Estimated by a model fitted to DFT

With ML-r2SCAN+rVV10, we obtain for I-42d CuAlS2(101) on C2/c Nb2O5(001) a work of separation of 0.59 J/m².

Calculations on Pnma Pd3B(001) on F-43m TiPtSn(110) with ML-r2SCAN+rVV10 (remark: this method failed a lab check: work of separation) yield a work of separation of 3.09 J/m².